Estimates, from a fitted model

Columns: ML-estimated band gap [eV]; ML-estimated Debye temperature θ_D [K]
Ag7.2K0.8GeS6 is 1.49 170
MnB2HgS5 is 2.41 220
KGdZnSe3 is 2.81 200
LiBi(SO4)2 is 4.21 340
Eu3IrS5 is 1.18 250
In8O2.38Te12.62 is 0.84 150
Cs2CdGeTe4 is 1.43 120
CuHgI2Br is 1.89 110
CsNbTe2O7 is 3.70 270
Pr1.92Gd0.08Ru2O7 is 0.33 460
Bi(InO2)3 is 2.76 360
LiFe(SeO4)2 is 2.41 380
Sn0.98P0.02Se2 is 1.19 180
La3FeSnS7 is 1.39 260
Cd0.86OZn0.14 is 2.56 350
Zn2P3Sb is 1.41 350
EuBe4Fe2P3N7 is 1.74 690
orthorhombic Rb0.14Cs0.86PbI3 (Pnma, orthorhombic) is 1.88 100
Rb4Ge5Bi8Se24 (C2/m) is 1.06 160
ZnEuAgP2 is 0.88 270
PdI0.2Cl1.8 is 1.83 150
Mg0.62Mn0.38GeN2 is 2.97 580
Cs4P3Pd3O12 is 2.39 210
Fe0.95Sr0.05P4 is 0.24 680
B0.52C0.48N0.67 is 5.17 800
Bi1.8B0.2Zr2O7 is 3.47 360
Li1.9Cs0.1In2GeS6 is 3.42 260
Sr2Sb2S2.7Se0.3O2 is 2.09 230
Ta2Al2Fe2S11 is 1.14 290
Ru0.94Co0.06S1.95 is 1.24 530
MgCd2HgTe4 is 1.27 160
Ge3Rb2S8Zn is 3.23 220